Formula	Symmetry	System	Functional	Remark	Result
PdCu$_{2}$	P$\bar{3}$m1	-	ML-r2SCAN meta-GGA	-	unscreened plasma frequency 7.03 eV
Ni$_{2}$Ga$_{2}$Ge	P3m1	(01$\bar{1}$1) facet	an ML model of the study of adsorption in HSE06+D4 (starting from r2SCAN's structures)	-	ΔE$_{ads}$ of H (HSE06-D4) -0.15 eV
ZnSe0.6875Te0.3125/Zn0.125Cd0.25Mg0.625S on Ge(001)	-	-	ML-HSE06 + spin-orbit coupling	this method failed a lab check	conduction band discontinuity ΔE$_{c}$ (positive if higher in the second layer) -0.02 eV
CaMoO$_{4}$	I4$_{1}$/a	paired Ca-on-Mo and Mo-on-Ca antisites, charge: 0	ML-r2SCAN meta-GGA	-	site-exchange energy for two neighboring atoms 6.20 eV
Cu8Ag	Immm	-	ML-r2SCAN meta-GGA	-	shear modulus G 50 GPa
Li8Mg3Zn3S10	Pmm2	N on Zn's site	ML-DD-RSH-CAM	further charges may be stable	acceptor level (0/−1) above E$_{v}$ 2.93 eV
Pm-3m SmRh(110) on Fm-3m Pt(100)	-	-	ML-r2SCAN+rVV10	this method failed a lab check	interfacial work of separation 4.23 J/m^2
CuSIn$_{4}$	P4/mcc	(110) facet	ML-r2SCAN meta-GGA	-	work function 3.94 eV